Machine-learning estimates, not calculations

When the hexagonal TaB$_{2}$(0001)/rhombohedral Bi$_{2}$Se$_{3}$(0001) interface is calculated with ML-estimated r²SCAN+rVV10 (remark: this method failed a lab check: work of separation), the work of separation is 2.57 J/m².
When the tetragonal AlGaAs$_{2}$(100) [zincblende (110)]/cubic C(100) interface is calculated with ML-estimated r²SCAN+rVV10, the work of separation is 3.12 J/m².